Estimated by a model fitted to DFT

Compound & System & Method & Remark & Ε(+1/0) above the valence band maximum [eV] \\
\hline
wurtzite GaN & nearest-neighbor pair of a Mn interstitial and O substituting for N & ML-HSE06 & shallow levels aren't counted & 3.08 \\